Surrogate-model predictions (not first-principles results)

When AmOBr (R-3, rhombohedral) is calculated with ML-DFT-r2SCAN (remark: without LO-TO splitting), the ω_max(Γ) is 452 1/cm.

When BF3 (P6322) is calculated with ML-DFT-r2SCAN (remark: without LO-TO splitting), the ω_max(Γ) is 1282 1/cm.

We ran ML-DFT-r2SCAN on LaGa3N4 (P-1, triclinic) (remark: without LO-TO splitting) and found that its ω_max(Γ) is 739 1/cm.

We ran ML-r2SCAN+U on Ba3U4O12 (C2/m, monoclinic) (remark: without LO-TO splitting) and found that its ω_max(Γ) is 695 1/cm.

When GeZn3Se4 (I-42m) is calculated with ML-HSEsol (remark: without LO-TO splitting), the ω_max(Γ) is 224 1/cm.

We ran ML-DFT-r2SCAN on YbAuIn2 (Cmcm) (remark: without LO-TO splitting) and found that its ω_max(Γ) is 150 1/cm.

We ran ML-DFT-r2SCAN on V3Cu6Mo3As2O24 (P213, cubic) (remark: without LO-TO splitting) and found that its ω_max(Γ) is 933 1/cm.

When K3FeAs4O12 (C2, monoclinic) is calculated with ML-r2SCAN+U (remark: without LO-TO splitting), the ω_max(Γ) is 935 1/cm.

We ran ML-DFT-r2SCAN on BeZn2Sn6N6 (P3, trigonal) (remark: without LO-TO splitting) and found that its ω_max(Γ) is 845 1/cm.

We ran ML-r2SCAN+U on Ca(VO)2(PO4)2 (C2/m, monoclinic) (remark: without LO-TO splitting) and found that its ω_max(Γ) is 1174 1/cm.

We ran ML-DFT-r2SCAN on ScB3O6 (Pca21, orthorhombic) (remark: without LO-TO splitting) and found that its ω_max(Γ) is 1323 1/cm.

We ran ML-DFT-r2SCAN on Pb2SeS (R-3m, rhombohedral) (remark: without LO-TO splitting) and found that its ω_max(Γ) is 163 1/cm.